Estimates, from a fitted model

Each compound, then its ML-estimated elastic modulus E [GPa]
Ta0.97Nb0.03C is 512
BaTb2O4 is 152
Dy2ZrAl is 81
HfNiSb is 159
Sr(RuGe)2 is 127
Ti0.4Mo0.6C is 490
V3GaC2 is 322
GaIn13 is 22.9
Hf0.44Ga0.56N is 292
Mn3Ag2SbRu3 is 153
Lu6Si23 is 147
SrPd4Sb2 is 73
Sm0.92Nd0.08S (Fm-3m) is 95
Zr0.3Ta1.7AlC is 296
SrHo2Sc2O7 is 209
P2Zr2BN10 is 174